Within ML-HSE, a-Al0.53Si0.28La0.19O0.943N0.465 (remark: a learned potential made the glass) is found to have an estimated electronic gap counting tail states of 4.12 eV.

AgAl(SeO3)2 [P3] was studied in ML-r²SCAN (remark: without LO-TO splitting), where its highest-frequency Γ mode without LO–TO splitting equals 861 cm⁻¹.

the HfCuAl (100) surface [#38] was studied in ML-RPBE, where its S adsorption energy (RPBE) equals -2.61 eV.

Within an ML model of a learned potential, a-Sb25Te54S21 is found to have a density (d) of 5.45 g/cm³.

Zn23Cr7TiSnN32 [#8] (T = 300 K) was studied in ML-r²SCAN, where its κ_lat without phonon-isotope scattering equals 19.2 W/m·K.

Sr3Ni8Sn [#160] was studied in ML-r²SCAN, where its estimated VBM–CBM gap equals 0.00 eV.

Within ML-r²SCAN, a V_Y (q = 0) center in Y4Mg3In [#166] (Y-rich limit) is found to have an energy of formation of 1.71 eV.

Within ML-r²SCAN, Hf4C3 [#12] (remark: without LO-TO splitting) is found to have a highest-frequency Γ mode without LO–TO splitting of 648 cm⁻¹.

Within ML-r²SCAN, the (11-2) surface of Nb5VC4 [C2/m] is found to have a work function Φ of 3.92 eV.

monolayer Bi2Te3 on Ru(11-20) was studied in ML-r2SCAN+rVV10, where its rigid work of separation equals 4.07 J/m^2.

Within ML-r²SCAN, ScZn/CdZnTe2(110) is found to have an interfacial energy γ of -0.08 J/m^2.

BaNi2P3 [#143] was studied in ML-r2SCAN+rVV10, where its plasma frequency equals 2.13 eV.